# Neural-network predictions for possibly hypothetical materials (not simulated directly)

When RbGd2Mn2TlSe6 (space group P-1) (T/K = 300) is calculated with ML-r2SCAN+rVV10, the isotopically pure lattice thermal conductivity is 0.6 W m-1 K-1.

We ran ML-r²SCAN on BaGe3O4 (space group R-3c) and found that its average LTC at 300 K excluding isotope scattering, from r2SCAN Boltzmann transport calculations is 3.2 W m-1 K-1.

When CaAl2P2 (space group P6_3/mmc) (T/K = 300) is calculated with ML-r²SCAN, the isotopically pure lattice thermal conductivity is 16 W m-1 K-1.

We ran ML-r²SCAN on bismuth phosphate (space group P2_13) (T/K = 300) and found that its isotopically pure lattice thermal conductivity is 1.3 W m-1 K-1.

We ran ML-r2SCAN+rVV10 on K3InSb2 (space group P-3) (temperature: 300) and found that its average LTC at 300 K excluding isotope scattering, from r2SCAN Boltzmann transport calculations is 0.6 W m-1 K-1.

We ran ML-r²SCAN on Ba3TiCo4S9 (space group P63/mmc) and found that its average LTC at 300 K excluding isotope scattering, from r2SCAN Boltzmann transport calculations is 1.4 W m-1 K-1.

We ran ML-r2SCAN+U on Ba2FeInO5 (space group Cmc2_1) (T/K = 300) and found that its isotopically pure lattice thermal conductivity is 2.9 W m-1 K-1.

We ran ML-r²SCAN on K3NaBe2H8 (space group P-1) (T/K = 300) and found that its isotopically pure lattice thermal conductivity is 1.5 W m-1 K-1.

When Sr2ScNbO6 (space group P2_1/c) (T/K = 300) is calculated with ML-r²SCAN, the isotopically pure lattice thermal conductivity is 3.2 W m-1 K-1.

We ran ML-r2SCAN+rVV10 on K3VOS3 (space group Pnma) and found that its average LTC at 300 K excluding isotope scattering, from r2SCAN Boltzmann transport calculations is 0.7 W m-1 K-1.

We ran ML-r2SCAN+rVV10 on TlPb4LaS6 (space group C2/m) (temperature: 300) and found that its average LTC at 300 K excluding isotope scattering, from r2SCAN Boltzmann transport calculations is 0.9 W m-1 K-1.

We ran ML-r²SCAN on Be2Si5N8 (space group Pmn21) (temperature: 300) and found that its average LTC at 300 K excluding isotope scattering, from r2SCAN Boltzmann transport calculations is 124 W m-1 K-1.